the (100) orthorhombic Y3RuSb4 surface (Pbcm) was studied in ML-r2SCAN meta-GGA, where its γ_surf equals 0.87 J/m^2.
Within ML-r2SCAN meta-GGA, a pair of In_Ta and Ta_In antisite defects in monoclinic Sr2InTaO6 (C2/m) (charge: 0) is found to have a site-exchange energy for two neighboring atoms of 0.99 eV.